Estimates, from a fitted model

For each compound: ML-estimated enthalpy of formation ΔH_f [eV atom⁻¹]; ML-estimated volume per atom [Å³]
U2Ni7: -0.28 13.65
ThCu<sub>5</sub>: -0.15 15.30
tetragonal PuSn<sub>2</sub>Ge<sub>2</sub> (I4/mmm): -0.40 22.6
tetragonal Rb<sub>4</sub>PuS<sub>5</sub> (I4/m): -1.5 31.8
U<sub>5</sub>As<sub>3</sub>: -0.74 22.9
orthorhombic UCuO<sub>4</sub> (Imma): -2.5 12.94
TbPu<sub>4</sub>Al<sub>3</sub>: -0.40 23.4
Th2O5: -3.9 14.20
AcI3: -1.9 40.7
Pa<sub>2</sub>RhBr<sub>9</sub>: -1.5 32.1
SrPuO<sub>3</sub> (strontium plutonate): -3.4 15.48
Ca<sub>5</sub>Th<sub>0.04</sub>Ce<sub>2.96</sub>O<sub>12</sub>: -3.5 14.41
UGaSbAs<sub>2</sub>: -0.63 22.9
PoTl: -0.20 33.9
ThCu<sub>2</sub>S<sub>4</sub>: -1.2 19.66
U<sub>0.98</sub>Ti<sub>2.02</sub>O<sub>6</sub>: -3.4 12.34
CeTh<sub>5</sub>Pb<sub>3</sub>: -0.47 31.0
Rb<sub>2</sub>U<sub>3</sub>Br<sub>4</sub>O<sub>20</sub>: -1.5 17.01
AmI3: -1.5 38.4
monoclinic U<sub>2.63</sub>Ti<sub>0.37</sub>O<sub>6</sub> (C2/m): -3.7 13.55
orthorhombic NbNpO<sub>5</sub> (Pbcm): -3.1 13.46
UAl<sub>2</sub> (uranium dialuminide): -0.31 19.94
Th5Pb3: -0.49 30.7
LiU: 0.12 21.9